Rough figures, taken from calculations and perturbed at random

With approximate DFT-HSE06, we obtain for Se on a lattice site next to N at an interstitial site in diamond cubic Si (space group Fd-3m, no. 227) a binding energy (positive if they attract) (between neutral defects) of 1.99 eV. Calculations on F at an interstitial site next to O at an interstitial site in 4H-SiC with approximate DFT-HSE06 yield a binding energy (positive if they attract) (between neutral defects) of 2.04 eV.